# Approximate values from a learned model for materials that may not exist

* Sr2MnPd (P-3m1), (10-10) surface: ML-r2SCAN workfunction 2.4 eV
* TaPt–a-Al₂O₃ interface: ML-r2SCAN (remark: a learned potential made the glass) rigid work of separation 2.4 J m-2
* F₄H₆Mn₄OV (P1̄, triclinic): ML-HSE06 predicted E_gap 2.9 eV
* F₄Rh (I4/mmm, tetragonal): ML-r2SCAN+U+rVV10 electron effective mass m* 6 m0
* K dissolved in Ni at 600 K: ML-r2SCAN segregation free energy at grain boundaries (ΔF_seg) -2.0 eV
* glassy silicon phosphorus boron oxide (Si₀.₆₈P₀.₁₆B₀.₁₆O₂): ML-r2SCAN with HSE06's shift (remark: a learned potential made the glass; this method failed a lab check) predicted Tauc gap 8.0 eV
* melt-quenched amorphous Fe-Ni-B (24 at.% Ni and 10 at.% B, balance Fe): ML-r2SCAN (remark: a learned potential made the glass) formation energy 0.1 eV/atom
* Br₅PSr₄ (P4̄3m, cubic): ML-r2SCAN and r2SCAN+rVV10 ε∞ 3.5